Estimated by a model fitted to DFT

Compound & Theory & Remark & Ideal work of separation [J/m²] \\
\hline
orthorhombic NiSb$_2$(010) on a trigonal GeO$_2$(10$\bar{1}$0) substrate & ML-estimated r²SCAN+rVV10 & this method failed a lab check: work of separation & 1.37 \\
orthorhombic Sr$_3$SiO(100) on an orthorhombic Y$_3$TaO$_7$(100) substrate & ML-estimated r²SCAN+rVV10 & - & 2.04 \\
tetragonal Ag$_2$ZnSnS$_4$(103) on a trigonal Cs$_2$PtC$_2$(10$\bar{1}$0) substrate & ML-estimated r²SCAN+rVV10 & - & 0.67 \\
Pmn21 Cu2CdGeS4(010) on C2/c MgGeO3(11-1) & ML-estimated r²SCAN+rVV10 & - & 0.67 \\